Machine-learning estimates for real and hypothetical materials (not simulated directly):

TaC2H6SeCl5 [Cmc21], (100) surface; ML-DFT-r2SCAN; ionization potential (IP) 6.68 eV
Hf3N2 (11-20) [R-3c, No. 167]; ML-DFT-PBEsol; electron work function 3.51 eV
amorphous Sb16La8Se59Te17; ML-r²SCAN+rVV10 (remark: a learned potential made the glass); ΔE_f -0.28 eV per atom
Sb2BiCuAl4O12 [P-1, No. 2]; ML-DFT-HSE06; predicted energy gap 2.68 eV